HfNb<sub>2</sub>Ru<sub>9</sub> in R-3m, No. 166; ML-r²SCAN; elastic constant (C44): 94.2 GPa
AgCo<sub>2</sub>F<sub>12</sub> in P-1, No. 2; ML-r²SCAN+U; elastic constant (C44): 21.7 GPa
Cs2K4Pt3F18 in P1; ML-r²SCAN; elastic constant (C44): 11.7 GPa
SrSc<sub>4</sub>Al<sub>7</sub>Re<sub>2</sub> in Imm2, No. 44; ML-r²SCAN; elastic constant (C44): 63.9 GPa